Surrogate-model predictions

According to ML-HSE, B on C's site next to interstitial vanadium (V, which isn't a vacancy) in 3C-SiC (F-43m) has a pairing energy ((B_C–vanadium_i) (q = +2) from B_C (q = 0) + vanadium_i (q = +2), energy cost of separating the pair) of 2.39 eV.
At the ML-predicted HSE level, a Ga–Ge defect pair (Ga_In–Ge_In) in InP shows a pairing energy (Fermi energy at the conduction band edge, energy cost of separating the pair) of -0.03 eV.
At the ML-estimated HSE level, a Ge–O defect pair (Ge_B–O_N) in zinc-blende BN shows a pairing energy ((Ge_B–O_N) (q = +1) from Ge_B (q = +1) + O_N (q = 0), energy cost of separating the pair) of 1.38 eV.
At the ML-estimated HSE level, a nitrogen divacancy (V_N–V_N) in AlN shows a pairing energy (Fermi energy at mid-gap, energy cost of separating the pair) of -0.35 eV.
At the ML-estimated HSE level, a vacancy–O defect pair (V_Ga–O_i) in beta-Ga2O3 shows a pairing energy ((V_Ga–O_i) (q = +2) from V_Ga (q = +1) + O_i (q = +1), energy cost of separating the pair) of 1.82 eV.
At the ML-r²SCAN level, V_O-mediated Se_O diffusion in tetragonal ZrO2 (P42/nmc) (neutral) shows a migration barrier of 2.6 eV.
According to surrogate HSE, a Li–N defect pair (Li_i–N_i) in GaN has a pairing energy ((Li_i–N_i) (q = +1) from Li_i (q = +1) + N_i (q = 0), energy cost of separating the pair) of 0.52 eV.
At the estimated HSE level, a N–W defect pair (N_Sb–W_Ga) in GaSb shows a pairing energy ((N_Sb–W_Ga) (q = +1) from N_Sb (q = 0) + W_Ga (q = +1), energy cost of separating the pair) of 0.4 eV.
At the ML-estimated HSE level, interstitial Co next to interstitial H in rutile TiO2 (P42/mnm) (remark: shallow levels aren't counted) shows an E(3+/2+) - E_VBM of 2.19 eV.
At the surrogate r²SCAN level, V_Ag-mediated Pd_Ag diffusion in Ag shows a migration barrier of 0.73 eV.
At the ML-estimated HSE level, a Hf–N defect pair (Hf_Ce–N_i) in ceria (CeO2) (Fm-3m) (remark: shallow levels aren't counted) shows an acceptor ionization energy (0/-) of 2.25 eV.
At the ML-estimated HSE level, a C–Be defect pair (C_Si–Be_i) in α-quartz SiO2 (remark: shallow levels aren't counted) shows an E(2+/0) - E_VBM of 4.3 eV.
According to surrogate HSE, an In–Sr defect pair (In_Al–Sr_Al) in corundum (Al2O3) (remark: shallow levels aren't counted) has an E_CBM - E(2+/+) of 7.85 eV.
According to ML-estimated r²SCAN, Ru_i diffusion in zinc-blende BAs (F-43m) (+2 charge state) has a migration barrier of 2.47 eV.
According to ML-estimated HSE, a Hf–S defect pair (Hf_In–S_O) in bixbyite In2O3 has a pairing energy (Fermi energy at the conduction band edge, energy cost of separating the pair) of -0.27 eV.
According to ML-HSE, a vacancy–O defect pair (V_Hf–O_i) in monoclinic HfO2 has a pairing energy ((V_Hf–O_i) (q = -4) from V_Hf (q = -4) + O_i (q = 0), energy cost of separating the pair) of 1.27 eV.
At the surrogate HSE level, a C–O defect pair (C_La–O_i) in hexagonal La2O3 (P-3m1) (remark: shallow levels aren't counted) shows an E_CBM - E(4+/3+) of 4.86 eV.
According to estimated HSE, a C–Na defect pair (C_W–Na_W) in tungstenite (WS2) (P63/mmc) has a pairing energy ((C_W–Na_W) (q = -2) from C_W (q = -1) + Na_W (q = -1), energy cost of separating the pair) of 1.31 eV.
At the ML-r²SCAN level, Al_i diffusion in ordered ferroelectric HfZrO4 (Pc) (-1 charge state) shows a migration barrier of 1.42 eV.
According to estimated HSE, a Re–Se defect pair (Re_Si–Se_O) in zircon-type ZrSiO4 (remark: shallow levels aren't counted) has an E_CBM - E(2+/+) of 3.51 eV.
According to ML-predicted HSE, a Ca–F defect pair (Ca_Zn–F_i) in zinc-blende ZnS has a pairing energy ((Ca_Zn–F_i) (q = -1) from Ca_Zn (q = 0) + F_i (q = -1), energy cost of separating the pair) of 0.47 eV.
According to estimated HSE, F on As's site next to Mg on Ga's site in zinc-blende GaAs (F-43m) (remark: shallow levels aren't counted) has an E_CBM - E(0/-) of 0.39 eV.
According to ML-HSE, N migration by the vacancy mechanism in GaP (F-43m) (zinc-blende, on P's site, paired with a vacancy of P, charge +1) has a migration barrier of 2.91 eV.
According to ML-estimated HSE, a P–S defect pair (P_N–S_N) in beta-Si3N4 has a pairing energy ((P_N–S_N) (q = -1) from P_N (q = 0) + S_N (q = -1), energy cost of separating the pair) of 0.53 eV.
According to estimated HSE, a P–Ta defect pair (P_Ge–Ta_Ge) in Ge (remark: shallow levels aren't counted) has an E(2+/0) - E_VBM of 0.44 eV.
According to surrogate HSE, Bi on C's site next to Zn on C's site in C (Fd-3m) has a pairing energy (neutral defects, energy cost of separating the pair) of 5.25 eV.
According to surrogate HSE, a Sc–vacancy defect pair (Sc_Si–V_Ge) in zinc-blende SiGe (alloy in an ordered configuration) (remark: shallow levels aren't counted) has an E(-/2-) - E_VBM of 0.74 eV.
At the ML-HSE level, a Li–O defect pair (Li_Mo–O_S) in 2H-MoS2 (remark: shallow levels aren't counted) shows an E(-/2-) - E_VBM of 0.78 eV.
At the ML-estimated HSE level, W on Al's site next to interstitial Li in rhombohedral LaAlO3 (R-3c) (remark: shallow levels aren't counted) shows an acceptor ionization energy (0/-) of 5.25 eV.
At the ML-predicted HSE level, As migration by the interstitial mechanism in InGaZnO4 (P2/m) (ordered crystalline, charge +1) shows a migration barrier of 0.83 eV.
According to ML-estimated r²SCAN, V_O-mediated Se_O diffusion in ZnO (neutral) has a migration barrier of 2.75 eV.
According to estimated HSE, a W–H defect pair (W_Cu–H_i) in cuprite (Cu2O) has a pairing energy (Fermi energy at the valence band edge, energy cost of separating the pair) of -0.43 eV.